| compound | theory | remark | n-SBH [eV] |
|---|---|---|---|
| monolayer MoSe2 on Y(10-10) | ML-r²SCAN+rVV10 with HSE06 band edges | this method failed a lab check | 0.83 |